# Properties predicted by machine learning (not first-principles results)

crystalline Hf3Ta on top of a-ZrO2 by ML-r2SCAN (remark: a learned potential made the glass; this method failed a lab check) -> gate electrode EWF 3.6 eV
Ba8ZrSn7Ir8O48 in P21212 by ML-r²SCAN and HSE06 -> electronic contribution to the dielectric constant 5.0
a-Zr–O–N (37.4 at.% Zr, 38.2 at.% O and 24.4 at.% N) by ML-r²SCAN with HSE06's shift (remark: a learned potential made the glass; this method failed a lab check) -> predicted Tauc optical gap 3.2 eV
SrLaSi2 in Cmcm by ML-r2SCAN -> modulus of rigidity (G) 40 GPa
C16H12BrNO2 in P-1 by ML-r²SCAN+rVV10 -> E_form -0.1 eV per atom
Ta16S31 in R3m, (01-18) surface by ML-r2SCAN -> E_vac − E_F 5.3 eV
K4PbPu3O12 in R-3 by ML-HSE06 -> predicted band gap 2.1 eV
TaRe2Al in Fm-3m, (100)-oriented surface by ML-r2SCAN -> surface energy 2.9 J/m^2
InP with an a-Nb0.9Mn0.1O1.71N0.43 overlayer by ML-r²SCAN with hybrid band edges (remark: a learned potential made the glass; this method failed a lab check) -> ΔE_c (Nb0.9Mn0.1O1.71N0.43 relative to InP) 1.0 eV
Cu3Pt4In in I4/mmm, (114)-oriented surface by ML-LDA -> surface energy 1.8 J/m^2
Na3Y3Sc17Si9Ru2 in Cmcm by ML-PBEsol -> modulus of rigidity (G) 35 GPa
MoSi2-type TaNi2(001)/rhombohedral AgScO2(01-12) interface, lattice match 3 by ML-r²SCAN+rVV10 with HSE06 band edges (remark: this method failed a lab check) -> electron injection barrier 1.2 eV
GaAsP (P fraction 0.75)/InAlP (In fraction 0.125) heterojunction, coherently strained to (001)-oriented GaAs by ML-HSE06 with spin–orbit coupling (remark: this method failed a lab check) -> ΔE_v (GaAs0.25P0.75 relative to In0.125Al0.875P) 0.7 eV
Cs2MgCl4 in I4/mmm by ML-r2SCAN -> modulus of rigidity (G) 10 GPa
monoclinic Lu2SiO5(20-1) on top of hexagonal BN(0001) by ML-r²SCAN+rVV10 with HSE06 band edges -> ΔE_v (Lu2SiO5 relative to BN) -1.0 eV
a-GaSiS (atomic ratio Ga:Si:S = 32:3:65) by ML-r²SCAN+rVV10 (remark: a learned potential made the glass) -> mass density 3.1 g/cm^3
Tl3Li3Y2S8 in C2 by ML-HSE06 -> electronic contribution to the dielectric constant 6.2
C7H9CuNO7P2 in P-1 by ML-r²SCAN+rVV10 -> electron effective mass m* 23 m_e
YPb in Cmcm by ML-r2SCAN -> E_form -0.7 eV per atom
Ti13Ta3N16 in Pm-3m, (111)-oriented surface by ML-r2SCAN -> E_vac − E_F 4.3 eV
TiAl(101) on Si-ended CoSi(111) (FeSi structure) by ML-r²SCAN+rVV10 (remark: this method failed a lab check) -> interface separation energy 3.8 J/m^2
K2PuTl2S4 in Cm by ML-r²SCAN+rVV10 -> E_form -1.3 eV per atom
BaCr2ZrF8 in P2/m by ML-r2SCAN -> electron effective mass m* 6 m_e
chalcopyrite MgGeAs2, Fe substituting for Mg by ML-HSE06 (remark: further charges may be stable) -> E(0/1−) - E_VBM 1.4 eV
InAlAs (In fraction 0.0625)/AlAs heterojunction, coherently strained to (110)-oriented GaAs by ML-HSE06 with spin–orbit coupling (remark: this method failed a lab check) -> ΔE_v (In0.0625Al0.9375As relative to AlAs) 0.1 eV
YCuF5 in P-1 by ML-r2SCAN -> electron effective mass m* 21 m_e
BTa3Se9 in P21/m by ML-HSE06 -> predicted band gap 0.0 eV
In3PO4 in P63, Ni substituting for In, at the chemical potential limit most favorable to the defect by ML-r²SCAN with HSE06 band edges (remark: further charges may be stable) -> formation energy with the Fermi level at midgap 1.4 eV
BaSi on InGaAs2(001) by ML-r2SCAN -> interface energy -0.8 J/m^2
film of cubic TiC(100) on cubic C(111) by ML-r²SCAN+rVV10 (remark: this method failed a lab check) -> work of separation per unit area 4.3 J/m^2
largely disordered CaMo on top of a-HfO2 by ML-r2SCAN (remark: a learned potential made the glass) -> unrelaxed work of separation 3.4 J/m^2
ordered Hg0.5Zn0.5Se in Cm, Y substituting for Hg by ML-r²SCAN+rVV10 with HSE06 band edges (remark: further charges may be stable) -> E(1+/0) - E_VBM 0.9 eV